a-ZrO2 with a crystalline AuNb metal gate, with 4.5 O/nm² at the interface; ML-r2SCAN (remark: a learned potential made the glass; this method failed a lab check); EWF: 4.2 eV
a-SiO2 with a Mn3Sr metal gate; ML-r2SCAN (remark: a learned potential made the glass; this method failed a lab check); EWF: 2.9 eV
a-ZrO2 with a LuSn metal gate, with 2 O/nm² at the interface; ML-r2SCAN (remark: a learned potential made the glass; this method failed a lab check); EWF: 3.5 eV
Hf3Mg on amorphous SiO2; ML-r2SCAN (remark: a learned potential made the glass; this method failed a lab check); EWF: 3.4 eV
Mo3La on amorphous Al2O3; ML-r2SCAN (remark: a learned potential made the glass; this method failed a lab check); EWF: 3.4 eV
a-Al2O3 with a crystalline Cr3V metal gate, with 7 O/nm² at the interface; ML-r2SCAN (remark: a learned potential made the glass; this method failed a lab check); EWF: 4.9 eV
a-ZrO2 with a HfBe metal gate; ML-r2SCAN (remark: a learned potential made the glass; this method failed a lab check); EWF: 3.7 eV
crystalline HfAlN2 on amorphous ZrO2 with 7 O/nm² between them; ML-r2SCAN (remark: a learned potential made the glass; this method failed a lab check); EWF: 4.2 eV
a-HfO2 with a crystalline Ti3ScN4 metal gate, with 4.5 O/nm² at the interface; ML-r2SCAN (remark: a learned potential made the glass; this method failed a lab check); EWF: 4.8 eV
a-HfO2 with a titanium monosilicide metal gate; ML-r2SCAN (remark: a learned potential made the glass; this method failed a lab check); EWF: 3.7 eV
a-Al2O3 with a Pd3La metal gate; ML-r2SCAN (remark: a learned potential made the glass; this method failed a lab check); EWF: 4.1 eV
crystalline Ta3MoC4 on amorphous HfSiO4 with 4.5 O/nm² between them; ML-r2SCAN (remark: a learned potential made the glass; this method failed a lab check); EWF: 4.6 eV